Machine-learning estimates, not calculations

ML-estimated HSE06 run on m-ZrO2, nearest-neighbor pair of a Na atom at an interstitial site and N on the O site finished: association energy for N_O(+2) + Na_i(+1) → N_O–Na_i(+3) = -0.28 eV